Machine-learning estimates, not calculations

## HfZrO4 (Pc), Mg at a site normally held by Zr and a single Cd atom replacing Zr side by side, an ordered alloy
ML-HSE06 results
binding energy when E_F lies at the conduction band's bottom: -0.5 eV

## HfSiO4 (I41/amd), -1 state of As_O with a neighbouring V_O, zircon-type
surrogate HSE06 results
migration energy: 3.95 eV

## α-quartz GeO2 (P3121), extra Co atom between lattice sites directly beside Be at a site normally held by Ge
ML-estimated HSE06 results
fixed-charge binding energy (q = +1): 2.86 eV

## wurtzite GaN, N_i-Na_i pair
surrogate HSE06 results
remark: shallow levels aren't counted
location of ε(+2/+1) above the valence band edge: 1.18 eV

## β-Ga2O3 (C2/m), 1NN complex of the La-on-Ga substitution with H at an interstitial site
surrogate HSE06 results
binding energy, neutral complex from neutral partners: 0.18 eV

## wurtzite BeO (P63mc), La on Be's site next to Se on O's site
surrogate HSE06 results
charge-conserving binding energy for La_Be(+1) + Se_O(+1) → La_Be–Se_O(+2): 0.09 eV

## polar orthorhombic HfO2 (Pca21), Sc on Hf's site next to interstitial Cr
ML-HSE06 results
binding energy associated with Sc_Hf(-1) + Cr_i(0) → Sc_Hf–Cr_i(-1): 0.24 eV

## 4H-SiC, S on C's site next to interstitial Co
estimated HSE06 results
binding energy with pair and constituents neutral: 0.91 eV